Neural-network predictions for known or invented materials (not first-principles results)

Q: What does ML-r2SCAN give for Hf₃Zr₂Fe₂ [C2/m]?
A: The imaginary part of the dielectric function at 633 nm is 22.6.

Q: What does ML-r2SCAN give for Li₈Mg₂Ge₃ [R3̄c]?
A: The imaginary part of the dielectric function at 633 nm is 16.9.

Task: estimate the ML-r2SCAN+rVV10 result for Li₄Cu₂AsSe₆ [P4̄3m].
Answer: imaginary part of the dielectric function at 633 nm 3.4

Q: What does ML-r2SCAN give for Zr₄GaCBi [Cmcm]?
A: The imaginary part of the dielectric function at 633 nm is 17.5.